AlSiGe2As2S8 [P-1] by ML-r2SCAN+rVV10 (remark: without LO-TO splitting) => maximum zone-center phonon frequency (no LO-TO splitting) 573 1/cm
C17H16O4S [Cc, monoclinic] by ML-DFT-r2SCAN (remark: without LO-TO splitting) => maximum zone-center phonon frequency (no LO-TO splitting) 3166 1/cm
DyPdPb [P-62m] by ML-DFT-r2SCAN (remark: without LO-TO splitting) => maximum zone-center phonon frequency (no LO-TO splitting) 157 1/cm
Er4O4S3 [Amm2, orthorhombic] by ML-DFT-r2SCAN (remark: without LO-TO splitting) => maximum zone-center phonon frequency (no LO-TO splitting) 592 1/cm
RbLuF4 [Cmcm] by ML-DFT-r2SCAN (remark: without LO-TO splitting) => maximum zone-center phonon frequency (no LO-TO splitting) 531 1/cm
ZnCsO [P21/c, monoclinic] by ML-r2SCAN0 (remark: without LO-TO splitting) => maximum zone-center phonon frequency (no LO-TO splitting) 647 1/cm
SnSb4Te7 [P21/m, monoclinic] by ML-r2SCAN+rVV10 (remark: without LO-TO splitting) => maximum zone-center phonon frequency (no LO-TO splitting) 169 1/cm
Ti4La4SrO15 [P3c1, trigonal] by ML-DFT-r2SCAN (remark: without LO-TO splitting) => maximum zone-center phonon frequency (no LO-TO splitting) 794 1/cm